Estimated by a model fitted to DFT

Q: What does surrogate r²SCAN+rVV10 give for Sb2TeSe2(0001) on silver indium sulfide (110)?
A: The work of separation is 0.3 J/m².

Task: estimate the surrogate r²SCAN+rVV10 result for cubic zinc sulfide (110) on thallium chloride (110).
Answer: work of separation 0.6 J/m²

Q: What does surrogate r²SCAN+rVV10 give for Pm-3m Ni3Si(100) on I4/mmm Hf3Te2(001)?
A: The work of separation is 1.8 J/m².

Q: What does surrogate r²SCAN+rVV10 give for V2B3(010) on rhombohedral barium titanate (11-20) (remark: this method failed a lab check: work of separation)?
A: The work of separation is 1.9 J/m².

Task: estimate the surrogate r²SCAN+rVV10 result for Hf5Ge3(10-10) on cubic lanthanum oxide (110) (remark: this method failed a lab check: work of separation).
Answer: work of separation 2.1 J/m²

Task: estimate the surrogate r²SCAN+rVV10 result for P6/mmm NdGa2(10-11) on R-3m PtCoO2(01-12).
Answer: work of separation 2.6 J/m²

Task: estimate the surrogate r²SCAN+rVV10 result for palladium(111) on ditantalum nitride (0001).
Answer: work of separation 5.6 J/m²

Q: What does surrogate r²SCAN+rVV10 give for Pt3Ge(101) on nickel disilicide (110)?
A: The work of separation is 3.1 J/m².